Surrogate-model predictions

I4/mmm MoSi2(110) on I41/amd TiO2(112) by surrogate r2SCAN+rVV10 (remark: this method failed a lab check: work of separation) -> ideal work of separation 1 J m-2
P63/mmc Ta2AlC(0001) on P63/mmc Tm(0001) by surrogate r2SCAN+rVV10 -> ideal work of separation 3.8 J m-2
P-6m2 MoC(10-10) on Pnma ZrGe(010) by surrogate r2SCAN+rVV10 -> ideal work of separation 3.5 J m-2
RbLaS2(0001) with a NaRhO2(10-14) overlayer by surrogate r2SCAN+rVV10 -> ideal work of separation 0.2 J m-2
Ag(111) on top of FeB-structured ZrSi(111) by surrogate r2SCAN+rVV10 (remark: this method has passed no lab check, and failed one on pairs that react) -> ideal work of separation 2.2 J m-2
KNO3(11-20) with a Tm2O2S(0001) overlayer by surrogate r2SCAN+rVV10 -> ideal work of separation 0.6 J m-2
Nb6C5(021) with a SrHg(100) overlayer by surrogate r2SCAN+rVV10 -> ideal work of separation 1.9 J m-2
Ti2AlN(0001) with a Li(100) overlayer by surrogate r2SCAN+rVV10 -> ideal work of separation 2.1 J m-2
Pb(111) with a MgAg(111) overlayer by surrogate r2SCAN+rVV10 -> ideal work of separation 1.5 J m-2
PbF2(110) with a Cs(100) overlayer by surrogate r2SCAN+rVV10 (remark: this method failed a lab check: work of separation) -> ideal work of separation 0.4 J m-2
Fm-3m KBr(110) on Fm-3m NaF(100) by surrogate r2SCAN+rVV10 -> ideal work of separation 0.2 J m-2
CaHCl(001) with a Co2MnGa(110) overlayer by surrogate r2SCAN+rVV10 (remark: this method failed a lab check: work of separation) -> ideal work of separation 0.4 J m-2
MnAs(10-10) with a Be(10-10) overlayer by surrogate r2SCAN+rVV10 -> ideal work of separation 1.9 J m-2
TmMg(100) with a NbGa3(101) overlayer by surrogate r2SCAN+rVV10 -> ideal work of separation 3.1 J m-2
BaHfN2(001) with a KLuS2(10-14) overlayer by surrogate r2SCAN+rVV10 -> ideal work of separation 1 J m-2
Pm-3n Nb3Te(110) on F-43m AlP(110) by surrogate r2SCAN+rVV10 (remark: this method failed a lab check: work of separation) -> ideal work of separation 3.4 J m-2